Estimated by a model fitted to DFT

With surrogate HSE06 hybrid DFT, we obtain for a pair made of F incorporated on the Te sublattice and In incorporated on the Cd sublattice in CdTe a binding energy (positive if they attract) (F_Te(-1) + In_Cd(+1) → F_Te–In_Cd(0)) of 0.75 eV.

With surrogate HSE06 hybrid DFT, we obtain for a pair made of a substitutional Re dopant and the Co interstitial in Ge a binding energy (positive if they attract) (Re_Ge(0) + Co_i(+1) → Re_Ge–Co_i(+1)) of 0.43 eV.

Calculations on a pair made of Al incorporated on the Ti sublattice and Ga incorporated on the Sr sublattice in tetragonal SrTiO₃ with ML-estimated HSE06 hybrid DFT yield a binding energy (positive if they attract) (between neutral defects) of 2.95 eV.

Calculations on a pair made of Ba incorporated on the Si sublattice and the Be interstitial in 3C-SiC with surrogate HSE06 hybrid DFT yield a binding energy (positive if they attract) (Ba_Si(-1) + Be_i(+2) → Ba_Si–Be_i(+1)) of 2.54 eV.

Calculations on a pair made of the Cr interstitial and the Fe interstitial in Si with surrogate HSE06 hybrid DFT (remark: shallow levels aren't counted) yield a transition level below conduction band (+1/0) of 0.11 eV.

Calculations on a pair made of Li incorporated on the Al sublattice and a N interstitial in AlN with surrogate HSE06 hybrid DFT (remark: shallow levels aren't counted) yield a transition level above valence band (+3/+2) of 0.12 eV.

Calculations on vacancy-assisted diffusion of substitutional Be on Zr sites in rock-salt ZrN (#225) with ML-predicted r2SCAN meta-GGA yield a migration barrier of 3.16 eV.

Calculations on a pair made of Ge incorporated on the La sublattice and the N interstitial in hexagonal La₂O₃ with ML-predicted HSE06 hybrid DFT (remark: shallow levels aren't counted) yield a transition level above valence band (+5/+4) of 0.44 eV.

Calculations on vacancy-assisted diffusion of substitutional Be on Zn sites in zinc-blende ZnS (#216) (doubly negative) with ML-r2SCAN meta-GGA yield a migration barrier of 1.55 eV.

Calculations on a pair made of Al incorporated on the Zn sublattice and the F interstitial in ZnO with estimated HSE06 hybrid DFT yield a binding energy (positive if they attract) (Fermi level at the valence band's top) of -0.06 eV.

With surrogate HSE06 hybrid DFT, we obtain for a pair made of Mo incorporated on the Zr sublattice and Nb incorporated on the Zr sublattice in baddeleyite (ZrO₂) (remark: shallow levels aren't counted) a transition level above valence band (0/-1) of 4.39 eV.

Calculations on a pair made of Nb incorporated on the Ga sublattice and S incorporated on the As sublattice in GaAs with ML-predicted HSE06 hybrid DFT yield a binding energy (positive if they attract) (Fermi level at the valence band's top) of -0.64 eV.

Calculations on Cl on O's site next to In on Ge's site in rutile GeO2 (P42/mnm) with ML-HSE06 hybrid DFT yield a binding energy (positive if they attract) (between neutral defects) of 3.99 eV.

Calculations on a pair made of C incorporated on the O sublattice and Mg incorporated on the Y sublattice in cubic Y₂O₃ (#206) with estimated HSE06 hybrid DFT (remark: shallow levels aren't counted) yield a transition level above valence band (+5/+3) of 2.39 eV.

Calculations on a pair made of Sn incorporated on the Ga sublattice and Zr incorporated on the Ga sublattice in GaN with ML-predicted HSE06 hybrid DFT (remark: shallow levels aren't counted) yield a transition level above valence band (+2/+1) of 3.06 eV.

Calculations on a pair made of Mo incorporated on the Al sublattice and the Be interstitial in theta-Al₂O₃ with ML-predicted HSE06 hybrid DFT (remark: shallow levels aren't counted) yield a transition level below conduction band (0/-1) of 0.68 eV.